Surrogate-model predictions

compound & symmetry & system & method & remark & result \\
\hline
silicon & - & Au_Si-Pt_Si pair & ML-predicted HSE06 & shallow levels aren't counted & thermodynamic +1/0 level above the valence band 0.31 eV \\
monoclinic HfO2 & P21/c & interstitial Cu next to interstitial vanadium (V, which isn't a vacancy) & estimated HSE06 & shallow levels aren't counted & transition level above valence band (+4/+3) 2.31 eV \\
β-Si3N4 & P63/m & As_Si-Zr_Si pair & ML-predicted HSE06 & shallow levels aren't counted & E(-2/-3) − E_VBM 5.11 eV \\
hafnon, HfSiO4 & - & nearest-neighbor pair of a Sn atom occupying a Si site and Ni at a Si site & ML-predicted HSE06 & shallow levels aren't counted & transition level above valence band (+1/0) 0.54 eV \\
zinc-blende SiGe & - & Be at a Si site next to an extra, interstitial N atom, an ordered alloy & ML-predicted HSE06 & shallow levels aren't counted & transition level for -1/-2 relative to the VBM 1.06 eV \\
zinc-blende GaSb & - & complex of N in place of one Sb atom and a Cl_i interstitial & estimated HSE06 & shallow levels aren't counted & thermodynamic 0/-1 level above the valence band 0.45 eV \\
hexagonal La2O3 & P-3m1 & aluminum replacing a lanthanum atom paired with a copper interstitial & estimated HSE06 & shallow levels aren't counted & location of ε(+1/-1) above the valence band edge 4.52 eV \\
wurtzite GaN & - & 1NN complex of an interstitial F atom with the Hf-on-Ga substitution & ML-HSE06 & shallow levels aren't counted & (+1/0) level measured from the valence band maximum 0.23 eV \\
wurtzite AlN & P63mc & substitutional Si on the N site and one Hf atom in place of a host Al atom side by side & ML-estimated HSE06 & shallow levels aren't counted & transition level for +2/+1 relative to the VBM 1.54 eV \\
In0.5Ga0.5As, with In and Ga in alternate (001) planes (the real alloy is mostly random) & - & W substituting for In and Mg on the In sublattice on neighbouring sites & ML-estimated HSE06 & shallow levels aren't counted & +2/+1 charge-state transition energy above the VBM 0.28 eV \\
B4 ZnO & - & B substituting for Zn paired with interstitial Co & ML-estimated HSE06 & shallow levels aren't counted & transition level above valence band (+4/+3) 0.16 eV \\
monoclinic Ga2O3 & - & Y on the Ga sublattice next to the Cd-on-Ga substitution & ML-estimated HSE06 & shallow levels aren't counted & ε(0/-1) above the valence band maximum 0.95 eV \\